Machine-learning estimates, not calculations

crystal & method & remark & W$_{sep}$ [J/m^2] \\
\hline
F-43m TiPtGe(110) on P-4m2 AlInP2(100) [zincblende (110)] & ML-estimated r2SCAN+rVV10 & - & 2.58 \\
trigonal Pr$_{2}$O$_{3}$(0001)/WSe$_{2}$(0001) interface & ML-estimated r2SCAN+rVV10 & - & 0.39 \\
Fm-3m TaN(100) on Ibam SiS2(010) & ML-estimated r2SCAN+rVV10 & this method failed a lab check: work of separation & 0.51 \\
P-3m1 MgBr2(0001) on Cmme Pb2OClF(001) & ML-estimated r2SCAN+rVV10 & - & 0.2 \\
La$_{4}$Ti$_{3}$O$_{12}$(0001)/PtF$_{4}$(010) interface & ML-estimated r2SCAN+rVV10 & - & 1.39 \\
MoSi$_{2}$(001)/Hf(10-11) interface & ML-estimated r2SCAN+rVV10 & - & 4.19 \\
Ta$_{5}$Si$_{3}$(110)/Sr$_{3}$BiN(110) interface & ML-estimated r2SCAN+rVV10 & this method failed a lab check: work of separation & 1.86 \\
Ir$_{3}$Ge$_{7}$(110)/B$_{6}$P(10-11) interface & ML-estimated r2SCAN+rVV10 & this method failed a lab check: work of separation & 2.45 \\
Be(0001)/ThN(100) interface & ML-estimated r2SCAN+rVV10 & - & 2.26 \\
NbRh$_{3}$(110)/TaN(10-10) (P-62m) interface & ML-estimated r2SCAN+rVV10 & - & 4.88 \\
Pm-3m BaNbO3(100) on Fd-3m C(111) & ML-estimated r2SCAN+rVV10 & this method failed a lab check: work of separation & 3.39 \\
P63/mmc Ti (10-11) on R-3 BaSnF6 (01-12) & ML-estimated r2SCAN+rVV10 & this method failed a lab check: work of separation & 3.54 \\
Im-3m Li(110) on 4H SiC(10-10) & ML-estimated r2SCAN+rVV10 & this method failed a lab check: work of separation & 2.72 \\
TbMg(110)/Mg$_{2}$Si(110) interface & ML-estimated r2SCAN+rVV10 & this method failed a lab check: work of separation & 1.53 \\
Cmcm Fe3Al2Si4(001) on P6/mmm YSi2(11-20) & ML-estimated r2SCAN+rVV10 & - & 2.62 \\
ZrTe(10-11)/MgB$_{2}$(10-11) interface & ML-estimated r2SCAN+rVV10 & - & 2.08 \\
Ba$_{3}$SnO(110)/SrTl(110) interface & ML-estimated r2SCAN+rVV10 & - & 0.73 \\
Pd$_{7}$Se$_{2}$(001)/NaMgF$_{3}$(101) interface & ML-estimated r2SCAN+rVV10 & this method failed a lab check: work of separation & 0.53 \\
Cu(100)/ZrSi$_{2}$(001) interface & ML-estimated r2SCAN+rVV10 & - & 2.9 \\
TiSi(210)/HoTe(100) interface & ML-estimated r2SCAN+rVV10 & - & 1.35 \\
IrGe$_{4}$(10-11)/CuSe$_{2}$(101) interface & ML-estimated r2SCAN+rVV10 & - & 0.96 \\
P4/nmm TaMoN(001) on Fm-3m DyH2(110) & ML-estimated r2SCAN+rVV10 & - & 1.64 \\
Hf$_{3}$Si$_{2}$(100)/Nb$_{3}$Te$_{4}$(10-10) interface & ML-estimated r2SCAN+rVV10 & - & 2.38 \\
Ba$_{3}$SnO(111)/Ag$_{2}$ZnSiS$_{4}$(010) interface & ML-estimated r2SCAN+rVV10 & this method failed a lab check: work of separation & 1.43 \\